Estimates, from a fitted model

Columns: ML-estimated direct band-gap energy [eV]; ML-estimated atomic volume Ω [Å³]; ML-estimated melting point [kelvins]; ML-estimated thermal conductivity [W/(cm K)]; ML-estimated Young's modulus [GPa]
Ag2Ge2Pb3S8 is 2.12, 24, 978, 0.00480, 41.5
Fe1.4Cr0.6SiO4 is 2.57, 10.6, 1650, 0.0287, 156
K2Pd0.94Te0.06C2 is 2.60, 24, 1087, 0.0266, 37.8
B3As3Ir is 1.52, 13.4, 1609, 0.236, 237
O0.53P0.47 is 5.52, 15.9, 572, 0.069, 29.5
La0.42Bi1.58S3 is 1.31, 25, 1247, 0.0065, 58
Tb0.85Bi1.15S3 (C2/m) is 1.50, 24, 1379, 0.0073, 65
Ge0.64Sn0.36O is 2.70, 16.0, 1033, 0.0332, 74
NiAl2Si3C5 is 2.17, 10.8, 1775, 0.177, 284
Al1.43Fe0.57O3 is 3.20, 9.4, 1913, 0.093, 295
Hg3Se2Br1.9I0.1 is 2.35, 29, 726, 0.00327, 24.2
Ga1.55Fe0.45O3 is 3.52, 10.5, 1749, 0.082, 216
PH9ZnC3Cl2 is 5.84, 12.2, 352, 0.0135, 15.9
MgBiTe2O8 is 3.91, 12.7, 1353, 0.0229, 142
LiTaN2 is 2.24, 10.3, 1875, 0.069, 244
Rb3Sb3CoWO10 is 2.71, 18.2, 1086, 0.0096, 46.8
Pr3Hf3W3N13 is 2.24, 13.6, 2071, 0.0382, 178
Be2Tl2Ga2SeS5 is 2.97, 22, 1148, 0.0110, 55
SrHoCdS3 (Pnma) is 3.23, 24, 1556, 0.0128, 78
Cs2AuAgBr6 is 1.07, 34, 754, 0.00477, 19.7
CdSnSb2 is 0.37, 34, 679, 0.0341, 48.3
ordered Na0.5Li2.5P (Pm) is 2.60, 16.2, 1184, 0.0339, 68
Y2Se3 is 2.12, 28, 1883, 0.0259, 66
SbCl is 1.83, 30, 497, 0.0124, 19.6
ordered Al0.3125Ga0.6875As0.625P0.375 is 2.22, 22, 1492, 0.110, 117
Se0.95Te0.05Br4 is 2.39, 34, 389, 0.0061, 13.6
Si0.98As0.02C is 3.60, 10.4, 2743, 2.03, 426
Ga0.9Pd0.1N is 2.51, 11.6, 1917, 0.255, 242
ZrFeBrN2 is 1.54, 16.3, 1525, 0.0498, 99
K2AgBiBr4.9Cl1.1 is 2.92, 33, 728, 0.00337, 21.0
RbAgSmSe3 is 2.01, 28, 1248, 0.0078, 45.1
TiSi4P4 is 1.08, 17.0, 1395, 0.083, 168